Output of a DFT surrogate for possibly hypothetical materials (not first-principles results)

amorphous Hf35Zn33La32 oxynitride with 27% N was studied in ML-r²SCAN with HSE06's shift (remark: a learned potential made the glass; this method failed a lab check), where its n at 633 nm equals 2.236.
B0.54Si0.28Ge0.18O1.73 glass was studied in ML-r²SCAN with HSE06's shift (remark: a learned potential made the glass; this method failed a lab check), where its n at 633 nm equals 1.491.
Within ML-r²SCAN with HSE06's shift, amorphous Si78Fe22 oxynitride with 83% N (remark: a learned potential made the glass; this method failed a lab check) is found to have a n at 633 nm of 2.073.
Within ML-r²SCAN with HSE06's shift, Hf0.78Zr0.16Sr0.06O1.94 glass (remark: a learned potential made the glass; this method failed a lab check) is found to have a n at 633 nm of 2.085.
Within ML-r²SCAN with HSE06's shift, SiBOxNy glass (Si:B = 89:11, O:N = 75:25) (remark: a learned potential made the glass; this method failed a lab check) is found to have a n at 633 nm of 1.595.
Nb0.54Zr0.46O2.27 glass was studied in ML-r²SCAN with HSE06's shift (remark: a learned potential made the glass; this method failed a lab check), where its n at 633 nm equals 2.198.
Within ML-r²SCAN with HSE06's shift, KMgOxNy glass (K:Mg = 94:6, O:N = 75:25) (remark: a learned potential made the glass; this method failed a lab check) is found to have a n at 633 nm of 1.927.
amorphous In62Te14Sn14Al10 oxide was studied in ML-r²SCAN with HSE06's shift (remark: a learned potential made the glass; this method failed a lab check), where its n at 633 nm equals 2.073.
Within ML-r²SCAN with HSE06's shift, amorphous Zn57Al29Si10Sn4 oxide (remark: a learned potential made the glass; this method failed a lab check) is found to have a n at 633 nm of 1.816.
Within ML-r²SCAN with HSE06's shift, Hf0.79Zr0.16Ta0.03Si0.02O2.015 glass (remark: a learned potential made the glass; this method failed a lab check) is found to have a n at 633 nm of 2.106.
Within ML-r²SCAN with HSE06's shift, Ta0.61N0.2H0.19 glass (density 1.898 g/cm³) (remark: a learned potential made the glass; this method failed a lab check) is found to have a n at 633 nm of 2.479.
amorphous Ta53Mo25Ti22 oxide was studied in ML-r²SCAN with HSE06's shift (remark: a learned potential made the glass; this method failed a lab check), where its n at 633 nm equals 2.116.
Within ML-r²SCAN with HSE06's shift, amorphous Mo54Hf33W13 oxide (remark: a learned potential made the glass; this method failed a lab check) is found to have a n at 633 nm of 1.939.
Within ML-r²SCAN with HSE06's shift, Te0.7Zr0.3O2 glass (remark: a learned potential made the glass; this method failed a lab check) is found to have a n at 633 nm of 2.115.
Within ML-r²SCAN with HSE06's shift, Pb0.7P0.3O1.45 glass (remark: a learned potential made the glass; this method failed a lab check) is found to have a n at 633 nm of 2.099.
Within ML-r²SCAN with HSE06's shift, amorphous As oxynitride with 52% N (remark: a learned potential made the glass; this method failed a lab check) is found to have a n at 633 nm of 2.182.
amorphous Al60Hf31Si9 oxide was studied in ML-r²SCAN with HSE06's shift (remark: a learned potential made the glass; this method failed a lab check), where its n at 633 nm equals 1.809.
Within ML-r²SCAN with HSE06's shift, amorphous Ti57La23Nb20 oxide (remark: a learned potential made the glass; this method failed a lab check) is found to have a n at 633 nm of 2.266.
Within ML-r²SCAN with HSE06's shift, Zn0.44In0.24Mg0.16Si0.16O1.28 glass (remark: a learned potential made the glass; this method failed a lab check) is found to have a n at 633 nm of 1.893.
Within ML-r²SCAN with HSE06's shift, Hf0.49Lu0.34Zr0.1La0.07O1.795 glass (remark: a learned potential made the glass; this method failed a lab check) is found to have a n at 633 nm of 2.053.
amorphous Nb60La29Ti11 oxide was studied in ML-r²SCAN with HSE06's shift (remark: a learned potential made the glass; this method failed a lab check), where its n at 633 nm equals 2.143.
Within ML-r²SCAN with HSE06's shift, Sn0.67Si0.19In0.14O1.93 glass (remark: a learned potential made the glass; this method failed a lab check) is found to have a n at 633 nm of 1.962.
Within ML-r²SCAN with HSE06's shift, glassy WHfSiOx (W:Hf:Si = 71:20:9) (remark: a learned potential made the glass; this method failed a lab check) is found to have a n at 633 nm of 1.862.
Within ML-r²SCAN with HSE06's shift, amorphous Si66Zr34 oxide (remark: a learned potential made the glass; this method failed a lab check) is found to have a n at 633 nm of 1.680.
Within ML-r²SCAN with HSE06's shift, amorphous Al51Mg19B18Si12 oxynitride with 6% N (remark: a learned potential made the glass; this method failed a lab check) is found to have a n at 633 nm of 1.636.
Within ML-r²SCAN with HSE06's shift, amorphous Sn52La25W23 oxide (remark: a learned potential made the glass; this method failed a lab check) is found to have a n at 633 nm of 2.027.
Within ML-r²SCAN with HSE06's shift, amorphous Fe63Zr37 oxynitride with 29% N (remark: a learned potential made the glass; this method failed a lab check) is found to have a n at 633 nm of 2.323.
glassy Al0.51Co0.49 (density 2.440 g/cm³) was studied in ML-r²SCAN with HSE06's shift (remark: a learned potential made the glass; this method failed a lab check), where its n at 633 nm equals 2.548.
Within ML-r²SCAN with HSE06's shift, Hf0.37Ge0.33B0.3O1.85 glass (remark: a learned potential made the glass; this method failed a lab check) is found to have a n at 633 nm of 1.803.
Within ML-r²SCAN with HSE06's shift, amorphous Sn59Zn32W9 oxide (remark: a learned potential made the glass; this method failed a lab check) is found to have a n at 633 nm of 2.063.
SiAlZrOxNy glass (Si:Al:Zr = 51:31:18, O:N = 50:50) was studied in ML-r²SCAN with HSE06's shift (remark: a learned potential made the glass; this method failed a lab check), where its n at 633 nm equals 1.981.
Within ML-r²SCAN with HSE06's shift, amorphous Al42Si42B16 oxide (remark: a learned potential made the glass; this method failed a lab check) is found to have a n at 633 nm of 1.530.